Estimated by a model fitted to DFT

Formula; Method; Remark; Work of separation [J/m²]
Pt2Si3(0001) on a FeNi3(100) substrate; surrogate r2SCAN+rVV10; -; 3.7
Tm(0001) on a Ba2CaWO6(101) substrate; surrogate r2SCAN+rVV10; this method failed a lab check: work of separation; 2.16
ZrNi3(10-10) on an Au(111) substrate; surrogate r2SCAN+rVV10; -; 3.33
Sb(01-15) on a NdGa2(0001) substrate; surrogate r2SCAN+rVV10; -; 1.98
Zn(0001) on a ScB12(111) substrate; surrogate r2SCAN+rVV10; -; 2.46
LaCuOSe(100) on a SrCuAs(10-10) substrate; surrogate r2SCAN+rVV10; -; 1.04
ScAl3(100) on a TbN(100) substrate; surrogate r2SCAN+rVV10; this method failed a lab check: work of separation; 1.64
Ag2O(110) on a BaO(100) substrate; surrogate r2SCAN+rVV10; -; 1.26
PdCoO2(01-15) on a PdTe(10-10) substrate; surrogate r2SCAN+rVV10; -; 1.66
CoSi2(111) on a Sc2Se3(001) substrate; surrogate r2SCAN+rVV10; this method failed a lab check: work of separation; 0.85
Fd-3m LiGa(111) on R-3m Ba3V2O8(0001); surrogate r2SCAN+rVV10; this method failed a lab check: work of separation; 0.88
Pb(111) on top of LaAlO3(10−14) (rhombohedral perovskite type); surrogate r2SCAN+rVV10; this method failed a lab check: a work of adhesion's change between two substrates; 0.5
Rb2P3(111) on a cubic CsPbBr3(100) substrate; surrogate r2SCAN+rVV10; -; 0.55
ScPt(110) on a Bi2Te2S(0001) substrate; surrogate r2SCAN+rVV10; this method failed a lab check: work of separation; 0.94
HfSi2(021) on an Ag2F(01-11) substrate; surrogate r2SCAN+rVV10; -; 1.77
CoSi(111) on a NdMg2(111) substrate; surrogate r2SCAN+rVV10; -; 3.59
Pt2Ge3(001) on a CoSn(10-10) substrate; surrogate r2SCAN+rVV10; -; 2.48
TiSi2(010) [Cmcm] on a MnAl(001) substrate; surrogate r2SCAN+rVV10; -; 3.69
Nb3Te(111) on a Ni(111) substrate; surrogate r2SCAN+rVV10; -; 3.69
AlN(0001)A on an ilmenite-type CaSnO3(01-12) substrate; surrogate r2SCAN+rVV10; -; 2.32
Li3As(0001) on a BaTi2O5(001) substrate; surrogate r2SCAN+rVV10; -; 0.77
Fd-3m ZrMo2(111) on I4/mcm V5Si3(101); surrogate r2SCAN+rVV10; -; 5.31
Fd-3m Ti2C(100) on Pm-3m TiRe(100); surrogate r2SCAN+rVV10; -; 6.61
AlGaN2(010) [wurtzite (10-10)] on a RbHoS2(10-11) substrate; surrogate r2SCAN+rVV10; -; 0.72